A fitted model's guesses for real and hypothetical materials (not simulated directly).

* LiZr2GaSn3O12 (C2221): ML-r2SCAN meta-GGA shear modulus 76 GPa
* Hf2AlV6CoSb4 (P1): ML-r2SCAN, quasi-harmonic to first order mean linear thermal expansion at 300 K by r2SCAN 9.1 10⁻⁶/K
* NaGaAsO7F4 (C2/m): ML-r2SCAN meta-GGA electronic permittivity 2.42
* cubic LiI(100) on zircon-type CaCrO₄(110), lattice match 3: ML-r2SCAN+rVV10 (remark: this method failed a lab check) work of separation 0.43 J/m²
* CaScAl₃SnAs₂O₁₄ (P-1, #2): ML-HSE06 hybrid DFT electronic permittivity 3.36
* BaAg₂VSe₃S (P1, #1): ML-HSE06 hybrid DFT estimated band gap 0.85 eV
* largely disordered TaZr/a-HfO₂: ML-r2SCAN meta-GGA (remark: a learned potential made the glass; this method failed a lab check) effective work function 3.60 eV
* SmAuGa (Pnma, #62), (101) facet: ML-r2SCAN meta-GGA surface energy 1.02 J/m2
* YTiO₃ (Pnma, #62): ML-HSE06 hybrid DFT electronic permittivity 4.72
* TlSr₂FeSe₅ (Cmc2₁, #36): ML-r2SCAN+U mean electron mass 0.91 m_e
* CaTiF₅ (C2/c, #15), (010) facet: ML-r2SCAN meta-GGA surface energy 0.59 J/m2
* Ti₃Ir₂C₂ (R-3m, #166), (0001) facet: ML-GGA-PBEsol surface energy 1.47 J/m2